Machine-learning estimates, not calculations

Calculations on a complex of the Ge vacancy and Ni in an interstitial position in zinc-blende Si0.5Ge0.5 (an ordered alloy) with ML-predicted HSE06 hybrid DFT (remark: shallow levels aren't counted) yield a transition level ε(-/2-) measured from the VBM of 0.68 eV.
With ML-HSE06 hybrid DFT, we obtain for a complex of a Sr-for-Ga substitution and N in an interstitial position in InGaZnO4 (P2/m) (an ordered alloy) (remark: shallow levels aren't counted) a transition level ε(+/0) measured from the VBM of 1.57 eV.
With ML-estimated HSE06 hybrid DFT, we obtain for Re on Si's site next to interstitial F in α-quartz SiO2 (P3221) (remark: shallow levels aren't counted) a transition level ε(+/0) measured from the VBM of 2.63 eV.
With ML-predicted HSE06 hybrid DFT, we obtain for a complex of a Mg-for-Al substitution and a W-for-Al substitution in w-AlN (remark: shallow levels aren't counted) a transition level ε(+/0) measured from the VBM of 2.98 eV.
Calculations on a complex of a Cu-for-Al substitution and a Zn-for-La substitution in rhombohedral LaAlO3 (R-3c) with ML-HSE06 hybrid DFT (remark: shallow levels aren't counted) yield a transition level ε(2-/3-) measured from the VBM of 3.11 eV.
Calculations on a complex of a Hf-for-Al substitution and a Mo-for-Al substitution in sapphire (Al2O3) with estimated HSE06 hybrid DFT (remark: shallow levels aren't counted) yield a transition level ε(-/2-) measured from the VBM of 7.27 eV.
With ML-estimated HSE06 hybrid DFT, we obtain for a complex of a La-for-Zr substitution and a Li-for-Zr substitution in ordered Hf0.5Zr0.5O2 (Pc) (an ordered alloy) (remark: shallow levels aren't counted) a transition level ε(-/2-) measured from the VBM of 1.44 eV.
Calculations on Cd on Si's site next to Li on Zr's site in ZrSiO4 (I41/amd) with surrogate HSE06 hybrid DFT (remark: shallow levels aren't counted) yield a transition level ε(-/2-) measured from the VBM of 1.7 eV.